Please note that all values here are machine-learned estimates of the indicated method's results, not actual calculations or measurements. Some random noise has been added.

Question: For the interface between Cr(110) and fluorite-type CaF2(111) containing F at 3.9 atoms per nm² (remark: this method failed a lab check: a work of adhesion's change between two substrates), what is the work of separation (relaxed separated slabs minus the joined interface, per unit area, with the impurity on its preferred side) in estimated r2SCAN+rVV10? Answer: about 0.7 J/m2.
This section concerns an interface holding an amount of O equivalent to 1/4 ML between Sn(100) and Si3N4(0001) (β-silicon nitride structure) (remark: this method failed its lab check), whose relaxed separation work (lower of the values for leaving the impurity on the film or on the substrate) in estimated r2SCAN+rVV10 is 1.2 J/m2.
Result for W(110) bonded to cubic perovskite-type SrMoO3(110) with 1.2e15 C atoms per square centimetre in between (remark: this method has passed no lab check, and failed one on pairs that react), estimated r2SCAN+rVV10 level, relaxed interfacial work of separation: 2.0 J/m2.
For the relaxed work of separation (cost per unit area of detaching the film, with the impurity on the more favourable face) for the Pt(001)/NaTaO3(120) (orthorhombic perovskite structure) junction incorporating 8.9 O atoms per square nanometre (remark: not checked against measurements), the estimated r2SCAN value is 0.4 J/m².
As for Mo(110) on Ti-ended TiB2(0001) (aluminium diboride structure) with B at a dose of 1.1e15 cm^-2 between them (remark: not checked against measurements), the work of separation after relaxation with estimated r2SCAN comes out at about 5.6 J/m².
The estimated r2SCAN number for the relaxed separation work of the K(110)/Co2Si-type Ni2Si(100) boundary decorated with a sheet density of 3.1e14 F atoms per cm² (remark: not checked against measurements) is 0.97 J/m².
In estimated r2SCAN, the relaxed work of separation associated with RuAl(110) in contact with aluminium diboride-type YB2(10-11) across an interface containing an amount of Cl equivalent to 0.69 ML (remark: not checked against measurements) is 0.3 J/m².
For reference, the estimated r2SCAN+rVV10 work of separation (relaxed separated slabs minus the joined interface, per unit area, with the impurity on its preferred side) for Cu(111) on B-ended aluminium diboride-type ZrB2(0001) with an amount of Cl equivalent to 0.17 ML between them (remark: this method has passed no lab check, and failed one on pairs that react) is 2.5 J/m2.
Within estimated r2SCAN+rVV10, the interfacial work of separation for Mg-ended KMgF3(001) (cubic perovskite structure) covered first with Cl at a dose of 9.6e14 cm^-2 and then with CuZn(110) (remark: this method failed a lab check: a work of adhesion's change between two substrates) comes to 0.49 J/m2.
For the Tl(0001)/Ti-ended Ti2AlN(0001) (211 MAX structure) interface after the addition of a sheet density of 1.1e15 N atoms per cm² (remark: this method has passed no lab check, and failed one on pairs that react), we find the estimated r2SCAN+rVV10 interfacial work of separation to be 1.3 J/m2.
Estimated r2SCAN+rVV10 puts the interfacial work of separation for Au(111) in contact with SrO(001) (rock salt structure) across an interface containing H at a coverage of 2/3 ML (remark: this method failed a lab check: a work of adhesion's change between two substrates) at about 1.4 J/m².
For the work of separation (relaxed separated slabs minus the joined interface, per unit area, with the impurity on its preferred side) of Ag(111) in contact with rutile-type RuO2(110) across an interface containing 4.3 atoms/nm² of Si (remark: this method has passed no lab check, and failed one on pairs that react), estimated r2SCAN+rVV10 yields 1.55 J/m2.
The estimated r2SCAN data give the work of separation after relaxation for the Au(111)/TiN(001) (rock salt structure) interface after the addition of Cr at a coverage of 0.17 ML (remark: not checked against measurements) as about 1.2 J/m2.
Within the estimated r2SCAN+rVV10 approximation, the relaxed separation work (lower of the values for leaving the impurity on the film or on the substrate) for Sn(100) bonded to MnP-type PtSi(111) with O at a dose of 3.8e14 cm^-2 in between (remark: this method has passed no lab check, and failed one on pairs that react) takes the value 1.5 J/m2.
System: Ga(010)/corundum-type Al2O3(01-12) with 1.29 ML of N between film and substrate (remark: this method failed a lab check: a work of adhesion's change between two substrates); functional: estimated r2SCAN+rVV10; relaxed work of separation (cost per unit area of detaching the film, with the impurity on the more favourable face): 1.9 J/m2.
For La2O3(0001) (A-type sesquioxide structure) coated with Sb(0001), with F at 3/4 monolayer coverage at the boundary (remark: not checked against measurements), the estimated r2SCAN work of separation after relaxation is 0.6 J/m².
